Estimates, from a fitted model

# ML-estimated shear modulus [GPa]; ML-estimated bulk modulus B [gigapascals]; ML-estimated Debye temperature [kelvins]
Zn3NF3 = 49.6, 115, 430
Al0.89B1.25W0.75 = 164, 241, 590
HC0.6358B0.2992 = 6.0, 9.0, 330
LiI0.9Br0.1 (#225) = 12.0, 20.6, 200
SiBMo = 177, 239, 720
K6Hg3P2S11 = 10.6, 23.3, 180
Zr0.9S2Ge0.1 (#164) = 24.7, 39.7, 280
Hf2InSb = 47.6, 113, 220
CrCoPd (#225) = 75, 171, 390
Mg2HfF8 = 46.6, 80, 450
Na3Bi2 (C2/c) = 9.6, 22.9, 160
Zr5CTa3 = 56, 135, 240
K3FeCl5 = 9.3, 20.0, 220
Ti3Si0.7Ge0.3C2 = 137, 176, 750
ZnFe3Co4 (P4/mmm) = 77, 178, 440
Nb2Hf = 28.2, 140, 190
NbSn3 = 42.2, 86, 230
HoVS (#229) = 60, 107, 320
V11Si8 = 117, 186, 640
NaCo0.97Ga0.03Si = 30.5, 45.0, 340
MgAl2As6O19 = 39.9, 61, 460
Sm0.85Eu0.15 = 14.8, 23.8, 140
Dy3.11CoMg1.89 = 23.3, 52, 220
Ni2Sn = 49.5, 156, 310
Ga5BO9 = 68, 161, 540
CdGeN2 = 76, 164, 460
Dy2BaAl2O7 = 96, 162, 520
Ti3Si0.9Sn0.1C2 = 138, 182, 760
Rb3Bi2 (#15) = 6.4, 15.2, 110
Te0.995O0.005 = 16.5, 19.2, 150
SnCo2C8Br2O8 = 9.0, 14.2, 220
Cs2Ca3V4O14 (#19) = 21.5, 36.7, 320